Hg4BeO5 (I-4)
functional: ML-HSE06
birefringence: 0.095

Sn₈MgPd₂ (No. 123)
functional: ML-r2SCAN
rms Fermi velocity: 7.76 ×10⁵ m/s

Co₂NiF₆ (No. 136)
functional: ML-r2SCAN+U
magnon bandwidth: 18.1 meV

Cu₃AuLa₄Ca₂ (No. 51)
functional: ML-r2SCAN
volume: 28.3 Å³/atom

FeCaCuF₆ (No. 102)
functional: ML-r2SCAN+U
distance to the next conduction band of its spin: 0.02 eV

Co₃Mo (No. 221)
functional: ML-r2SCAN
largest atomic moment: 0.86 μB

hexagonal Zr₂N₂S(0001)/tetragonal Cu₂CdSiTe₄(001) stack
functional: ML-r2SCAN+rVV10
interface dipole: 0.10 eV

BaLa2O4 (Pnma)
functional: ML-r2SCAN+U
Debye temperature of the mean phonon frequency: 427 K